Estimated by a model fitted to DFT

Crystal  Method  Remark  W_sep [J/m²]
cubic ZrN (100) on trigonal Ho₂O₂Se (0001)  ML-estimated r²SCAN+rVV10  this method failed a lab check: work of separation  1.85
AlB2-type ThNi₂ (0001) on orthorhombic Fe₃Al₂Si₄ (010)  ML-estimated r²SCAN+rVV10  -  4.61
Fm-3m Au(111) on Pnma SrY2O4(100)  ML-estimated r²SCAN+rVV10  this method failed a lab check: work of separation  0.78
V(110) on NiSi(111) (MnP structure)  ML-estimated r²SCAN+rVV10  this method has passed no lab check, and failed one on pairs that react  4.56
tetragonal TiAl (001) on pyrochlore La₂Sn₂O₇ (100)  ML-estimated r²SCAN+rVV10  this method failed a lab check: work of separation  2.51
orthorhombic HfGeTe₄ (010) on tetragonal BaTiO₃ (110)  ML-estimated r²SCAN+rVV10  -  0.4
Fd-3m LiGa(110) on Fm-3m LiI(100)  ML-estimated r²SCAN+rVV10  this method failed a lab check: work of separation  0.36
Heusler Co₂MnGe (110) on cubic CsCl (110)  ML-estimated r²SCAN+rVV10  this method failed a lab check: work of separation  0.66